Crystal  Space group  System  Functional  Remark  Result
Cs3Hf2TlBi2O9 (100)  Ama2  -  ML-DFT (r2SCAN)  -  ionization energy 3.7 eV
a-MgZrO3/ML WSe2 insulator-semiconductor interface  -  -  ML-r2SCAN with hybrid band edges  a learned potential made the glass; this method failed a lab check  conduction-edge offset (MgZrO3 relative to WSe2) 2.1 eV
KBi4O8  C2/m  -  ML-DFT (r2SCAN)  -  modulus of rigidity (G) 25 GPa
VGe3SbPb3O13  P1  -  ML-DFT (r2SCAN)  without LO-TO splitting  maximum zone-center phonon frequency (no LO-TO splitting) 877 cm⁻¹
BiGeSe4  P2/c  temperature: 300  ML-r2SCAN+rVV10  -  Tr(κ_L)/3 of the isotopically pure material at 300 K (BTE, r2SCAN functional) 0.9 W/(m K)
Ag2HfO3  P6_322  -  ML-hybrid DFT (HSE06)  -  high-frequency dielectric constant ε_∞ 4.8
amorphous 66.7Al2O3–13.3ZrO2–10CaO–10TiO2 (mol%)  -  -  ML-DFT (r2SCAN)  a learned potential made the glass  static dielectric constant ε_0 11
Rb2ThI5Br  I4mm  -  ML-r2SCAN+rVV10  -  m_h 1.1 m_0
Ge0.90625Si0.09375/Al0.375Ga0.625P0.6875Sb0.3125 heterojunction, coherently strained to (001)-oriented Si0.5Ge0.5  -  -  ML-HSE06 + SOC  this method failed a lab check  band offset VBM(Si0.09375Ge0.90625) − VBM(Al0.375Ga0.625P0.6875Sb0.3125) 0.5 eV
Na6MgYAl3SnO12 (10-2)  C2  -  ML-DFT (r2SCAN)  -  ionization energy 4.7 eV
Ba3Te2O9  P6_3/mmc  Cl_{O} defect, in the growth that favours it most  ML-r2SCAN with HSE06 band edges  further charges may be stable  formation energy with the Fermi level at midgap 2.0 eV
film of PbTiO3(110) [Pm-3m] on InGaAs2(100) [P-4m2] [zincblende (110)]  -  -  ML-r2SCAN+rVV10  this method failed a lab check  work of separation per unit area 1.1 J m⁻²
GaIr2Rh (301)  P2_1/m  -  ML-DFT (r2SCAN)  -  electron work function 5.1 eV
Ag2F(10-10) [P-3m1]/GaSb(110) [F-43m] stack  -  -  ML-r2SCAN+rVV10 with HSE06 band edges  this method failed a lab check  barrier height Φ_Bn 0.7 eV
PtCoO2(01-12) [R-3m]/HfO2(110) [Fm-3m] stack, lattice match 3  -  -  ML-r2SCAN+rVV10 with HSE06 band edges  this method failed a lab check  barrier height Φ_Bn 2.9 eV
Ca3LaH9  Pm-3m  -  ML-DFT (r2SCAN)  -  ε_elec from r2SCAN 5.1
In(101) on a molybdenum disilicide-structured WSi2(110) substrate  -  -  ML-r2SCAN+rVV10  this method failed a lab check  interface separation energy 1.8 J m⁻²
Ba4Pt3Pd  I41/amd  -  ML-DFT (r2SCAN)  -  heat of formation -0.8 eV per atom
Mg2Al2Se5  P-3m1  Fe_{Mg} defect  ML-r2SCAN+rVV10 with HSE06 band edges  further charges may be stable  (0/+) thermodynamic transition level above the valence band edge 0.8 eV
Mg16ZrTi7O32  C2  -  an ML model of an optimally tuned hybrid with spin-orbit coupling  -  estimated bandgap 6.3 eV
Cd2GeSiAs4  I-4  Si on Ge's site, in the growth that favours it most  ML-r2SCAN with HSE06 band edges  further charges may be stable  formation energy with the Fermi level at midgap 0.0 eV
RaHf2O4·H2O  C2/m  -  ML-DFT (r2SCAN)  -  m_h 2.7 m_0
amorphous 62.1HfO2–28.3Lu2O3–9.7Ta2O5 (mol%)  -  -  ML-r2SCAN with HSE06's shift  a learned potential made the glass; this method failed a lab check  estimated Tauc gap energy E_T 5.1 eV
Pt3Pb on an InGaP2(110) substrate  -  -  ML-DFT (r2SCAN)  -  interfacial energy γ -0.6 J m⁻²